Output of a DFT surrogate for real and hypothetical materials:

| Crystal | Functional | Remark | Conduction band offset (CBO, barrier for electrons) [eV] |
|---|---|---|---|
| InP with an amorphous Ta₀.₉Si₀.₁O₂.₄₅ overlayer | ML-r2SCAN with hybrid band edges | a learned potential made the glass; this method failed a lab check | 1.87 |
| 4H-SiC with an amorphous Ga₀.₉Ge₀.₁O₁.₃₃N₀.₁₅ overlayer | ML-r2SCAN with hybrid band edges | a learned potential made the glass; this method failed a lab check | -1.01 |
| monolayer WS₂ with an amorphous Hf₂Y₂O₇ overlayer | ML-r2SCAN with hybrid band edges | a learned potential made the glass; this method failed a lab check | 2.72 |
| InGaAs₂ with an amorphous Hf₂Ta₂O₉ overlayer | ML-r2SCAN with hybrid band edges | a learned potential made the glass; this method failed a lab check | 2.39 |
| amorphous B0.5Si0.5O0.7N0.7 on Si3Ge | ML-r2SCAN with hybrid band edges | a learned potential made the glass; this method failed a lab check | 3.14 |
| monolayer WSe₂ with an amorphous Be₂La₂O₅ overlayer | ML-r2SCAN with hybrid band edges | a learned potential made the glass; this method failed a lab check | 3.07 |
| InSb with an amorphous TaYS₄ overlayer | ML-r2SCAN with hybrid band edges | a learned potential made the glass; this method failed a lab check | 1.99 |
| monolayer WS₂ with an amorphous N₂O₅ overlayer | ML-r2SCAN with hybrid band edges | a learned potential made the glass; this method failed a lab check | 1.24 |
| 4H-SiC with an amorphous Ga₀.₆Zr₀.₄O₁.₄₆N₀.₁₆ overlayer | ML-r2SCAN with hybrid band edges | a learned potential made the glass; this method failed a lab check | -0.05 |
| 4H-SiC with an amorphous Al₀.₇W₀.₃N₁.₄₅ overlayer | ML-r2SCAN with hybrid band edges | a learned potential made the glass; this method failed a lab check | -0.18 |
| Si with an amorphous Ge₀.₈Ta₀.₂O₂.₁ overlayer | ML-r2SCAN with hybrid band edges | a learned potential made the glass; this method failed a lab check | 0.86 |
| InGaAs₂ with an amorphous Al₀.₇P₀.₃O₁.₅ overlayer | ML-r2SCAN with hybrid band edges | a learned potential made the glass; this method failed a lab check | 3.98 |
| InGaAs₂ with an amorphous La₀.₆Si₀.₄O₁.₄₆N₀.₁₆ overlayer | ML-r2SCAN with hybrid band edges | a learned potential made the glass; this method failed a lab check | 3.19 |
| GaN with an amorphous Sn₀.₉Lu₀.₁O₁.₉₅ overlayer | ML-r2SCAN with hybrid band edges | a learned potential made the glass; this method failed a lab check | -1.08 |
| 4H-SiC with an amorphous SiZrO₄ overlayer | ML-r2SCAN with hybrid band edges | a learned potential made the glass; this method failed a lab check | 1.40 |
| In₂AsP with an amorphous Ga₂O₃ overlayer | ML-r2SCAN with hybrid band edges | a learned potential made the glass; this method failed a lab check | 0.82 |
| 4H-SiC with an amorphous Ta₀.₇Dy₀.₃O₂.₂ overlayer | ML-r2SCAN with hybrid band edges | a learned potential made the glass; this method failed a lab check; 4f levels left out | 0.32 |
| 4H-SiC with an amorphous Pr₀.₅Si₀.₅O₁.₀₇N₀.₄₆ overlayer | ML-r2SCAN with hybrid band edges | a learned potential made the glass; this method failed a lab check; 4f levels left out | 1.13 |
| 4H-SiC with an amorphous Mg₀.₇Ge₀.₃O₁.₃ overlayer | ML-r2SCAN with hybrid band edges | a learned potential made the glass; this method failed a lab check | 0.00 |
| 4H-SiC with an amorphous Ge₀.₆Zr₀.₄O₂ overlayer | ML-r2SCAN with hybrid band edges | a learned potential made the glass; this method failed a lab check | 0.50 |
| monolayer WSe₂ with an amorphous Nd₂O₃ overlayer | ML-r2SCAN with hybrid band edges | a learned potential made the glass; this method failed a lab check; 4f levels left out | 2.74 |
| Ga₂AsP with an amorphous P₀.₈Ta₀.₂O₁.₇ overlayer | ML-r2SCAN with hybrid band edges | a learned potential made the glass; this method failed a lab check | 2.48 |
| Ge₇Sn with an amorphous Zr₀.₆Y₀.₄O₁.₈ overlayer | ML-r2SCAN with hybrid band edges | a learned potential made the glass; this method failed a lab check | 2.81 |
| Ge₇Sn with an amorphous AlSbO₄ overlayer | ML-r2SCAN with hybrid band edges | a learned potential made the glass; this method failed a lab check | 1.04 |
| Si with an amorphous Al₂Si₂Se₇ overlayer | ML-r2SCAN with hybrid band edges | a learned potential made the glass; this method failed a lab check | 1.46 |
| monolayer WS₂ with an amorphous Hf₀.₇Al₀.₃O₁.₈₅ overlayer | ML-r2SCAN with hybrid band edges | a learned potential made the glass; this method failed a lab check | 1.96 |
| amorphous Ba0.7Hf0.3O1.3 on InGaAs2 | ML-r2SCAN with hybrid band edges | a learned potential made the glass; this method failed a lab check | 2.30 |
| InP with an amorphous Be₀.₈Al₀.₂O₁.₁ overlayer | ML-r2SCAN with hybrid band edges | a learned potential made the glass; this method failed a lab check | 3.68 |
| InP with an amorphous MgO₀.₆₁N₀.₂₆ overlayer | ML-r2SCAN with hybrid band edges | a learned potential made the glass; this method failed a lab check | 1.11 |
| monolayer MoS₂ with an amorphous Ta₂Ti₂O₉ overlayer | ML-r2SCAN with hybrid band edges | a learned potential made the glass; this method failed a lab check | 0.78 |
| 4H-SiC with an amorphous Ti₀.₆Ca₀.₄O₁.₆ overlayer | ML-r2SCAN with hybrid band edges | a learned potential made the glass; this method failed a lab check | -0.27 |
| GaN with an amorphous N₀.₈La₀.₂O₂.₃ overlayer | ML-r2SCAN with hybrid band edges | a learned potential made the glass; this method failed a lab check | 2.50 |